Estimates, from a fitted model

# ML-estimated band gap [eV]; ML-estimated point of fusion [K]; ML-estimated modulus of compression [GPa]; ML-estimated thermal conductivity k [W/(cm K)]
RbPrW2O6: 0.88 1847 165 0.074
K2SnI5Cl: 1.60 659 11.6 0.00417
Mn3Nd2As4S12: 1.63 1072 47.1 0.0095
BaNa0.7Li0.3H3: 3.74 972 30.1 0.0221
RbPbCl0.92Br2.08: 2.67 706 17.1 0.00335
Na2Al2SiS6: 4.02 1060 26.8 0.0154
BiAsP2S6: 1.78 769 24.7 0.0091
In2O12Te0.2W2.8: 4.18 1273 36.1 0.0310
Al1.02In1.96Ga1.02P2As2: 1.77 1316 72 0.054
CsCl15: 2.94 247 7.4 0.0093
Cu6AsClO5: 2.07 1136 81 0.0132
Si0.94Hf0.06I3: 2.72 427 8.5 0.0090
P-3m1 FeV2Na3O8: 1.90 1229 74 0.0258
InTb4SbO9: 3.66 1919 130 0.0137
In1.58Ga0.42CuS3.5: 1.58 1240 67 0.0203
BaSb2Sr2: 1.57 1592 27.3 0.0193
RbEr2P0.6As0.4S7: 2.60 1207 35.8 0.0083
La4Se3S4: 1.68 1779 69 0.0145
Co0.7Ni0.3As2.92: 0.31 1172 126 0.060
Br6C2F3Nb3O7: 2.43 605 15.6 0.0138
Ag4GeTe4: 0.75 811 31.0 0.00295
Mo3ScNaO8: 1.44 1616 160 0.0480
In2Mg3P4: 1.66 1365 58 0.0310
P63mc Zn0.9Al0.1S: 3.62 1755 78 0.062
HgZr4SrN4O4: 2.45 1980 169 0.0260
Cs0.5Rb0.5InTe2: 1.91 983 14.7 0.0062
Li0.03Ag0.97I: 2.76 711 24.9 0.00281
Bi2Te0.7O2.3: 0.81 1130 72 0.0116
RbBi0.94Sb0.06Se2: 0.88 1076 33.7 0.0056
CsNiBr0.15Cl2.85: 3.40 1007 22.5 0.0082
Cd0.2Mg0.8Zn4S5: 3.64 1687 73 0.0435
Ru2Cu2O7: 0.14 1263 173 0.057